These calculated values have been blurred a little, so none is exact

approximate HSE06 run on Hf0.5Zr0.5O2 in hafnia's polar orthorhombic form, with Hf and Zr in alternate (001) planes, La_Hf substitutional defect as a nearest neighbour of the Y-on-Zr substitution (remark: the host may rearrange around La_Hf–Y_Zr(+2); the host may rearrange around La_Hf(+2); the host may rearrange around Y_Zr(+1)) finished: binding energy for E_F pinned at the host's own trapped hole's level = 0.75 eV
approximate HSE06 run on diamond cubic Si (Fd-3m), As on Si's site next to Te on Si's site finished: energy lowering upon pairing, As_Si(+1) + Te_Si(0) → As_Si–Te_Si(+1) = 0.9 eV